Machine-learning estimates (not simulated directly).

ML-r2SCAN run on amorphous S46Si36Ag15Ga3 (remark: a learned potential made the glass) finished: static k value = 11.4
ML-r2SCAN run on amorphous Ta2O5-doped SrO (1.5 mol% Ta2O5) (remark: a learned potential made the glass) finished: static k value = 13.9
ML-r2SCAN run on amorphous La2O3-HfO2-Al2O3 (28 mol% La2O3 and 23.5 mol% Al2O3, balance HfO2) (remark: a learned potential made the glass) finished: static k value = 18.3
ML-r2SCAN run on amorphous HfO2-ZrO2-La2O3 (31.9 mol% ZrO2 and 9.9 mol% La2O3, balance HfO2) (remark: a learned potential made the glass) finished: static k value = 21.7
ML-r2SCAN run on amorphous Se65Si20In9Ge6 (remark: a learned potential made the glass) finished: static k value = 8.3
ML-r2SCAN run on amorphous SiO2-GeO2-Al2O3 (34.3 mol% GeO2 and 10.5 mol% Al2O3, balance SiO2) (remark: a learned potential made the glass) finished: static k value = 4.86
ML-r2SCAN run on amorphous Si0.71B0.29O1.4N0.31 (remark: a learned potential made the glass) finished: static k value = 4.22
ML-r2SCAN run on amorphous Hf46C31Zr23 oxide (remark: a learned potential made the glass) finished: static k value = 15.4
ML-r2SCAN run on amorphous Al63C32H5 (mass density 2.535 g cm⁻³) (remark: a learned potential made the glass) finished: static k value = 14.7
ML-r2SCAN run on amorphous Ta2O5-B2O3 (48 mol% B2O3, balance Ta2O5) (remark: a learned potential made the glass) finished: static k value = 11.1
ML-r2SCAN run on amorphous Si0.64Ca0.36ON0.43 (remark: a learned potential made the glass) finished: static k value = 9.1
ML-r2SCAN run on amorphous Ta86Al14 oxide (remark: a learned potential made the glass) finished: static k value = 16.3